orthorhombic BaMgF4(010) on a cubic GaP(100) substrate was studied in ML-r²SCAN+rVV10 (remark: this method failed a lab check), where its ideal work of separation (W_sep) equals 0.51 J/m².

I4/mmm Sr2ZnN2(001) on P63/mmc Al5C3N(0001) was studied in ML-r²SCAN+rVV10 (remark: this method failed a lab check), where its ideal work of separation (W_sep) equals 1.11 J/m².

Within ML-r²SCAN+rVV10, cubic NaCl(110) on a trigonal SiO2(10-11) substrate, fit 2 (remark: this method failed a lab check) is found to have an ideal work of separation (W_sep) of 1.36 J/m².

cubic BaO(100) on a fcc Al(100) substrate was studied in ML-r²SCAN+rVV10 (remark: this method failed a lab check), where its ideal work of separation (W_sep) equals 1.09 J/m².